formula, space group, functional, Im ε_inter at ħω = 2 eV
La2Ga2Ge3, C2/m, ML-r2SCAN, 21.4
Ti3Rh12Ge, P4/mmm, ML-r2SCAN, 40.3
hexagonal Ni5Zr, P6/mmm, ML-r2SCAN, 23.9
tetragonal Ga2Ru3Ti, P4/mmm, ML-r2SCAN, 15.0
orthorhombic In2Y4Ba3, Amm2, ML-r2SCAN, 15.0
Pd3LiS, Pma2, ML-r2SCAN, 16.0
orthorhombic FeZn3Nb12, Pmmm, ML-r2SCAN, 28.8
tetragonal MnCrSi2Ni5B2, P-4m2, ML-r2SCAN, 22.3
monoclinic Ru2Y3Si4, C2/m, ML-r2SCAN, 14.8
hexagonal Au3PtRh2, P6/mmm, ML-r2SCAN, 19.9
hexagonal SnCu2Ni2Ge, P-6m2, ML-r2SCAN, 15.5
orthorhombic Pt3MgBa2Si4, Amm2, ML-r2SCAN, 12.0
orthorhombic Ru5MoZr6, Cmmm, ML-r2SCAN, 26.5
Sc3CoGa3Sn2, P-62m, ML-r2SCAN, 22.3
Ce12Ga3Te6W4S13, Pmm2, ML-r2SCAN+rVV10, 7.3
tetragonal Zn3Sr2, P4/mbm, ML-r2SCAN, 8.8